ML-r²SCAN, quasi-harmonic to first order gives Ba2VSe3F2 in Pnma an average linear CTE at 300 K (r2SCAN) of 18 ppm/°C. ML-r2SCAN predicts that BaNd2PtO5 in #127 has a direction-averaged coefficient of linear thermal expansion (CLTE) at 300 K of 11 ppm/°C. ML-r2SCAN gives RuIrO5 in #4 a direction-averaged coefficient of linear thermal expansion (CLTE) at 300 K of 6 ppm/°C. ML-r²SCAN, quasi-harmonic to first order predicts that YTi3N2 in #194 has an average linear CTE at 300 K (r2SCAN) of 7 ppm/°C.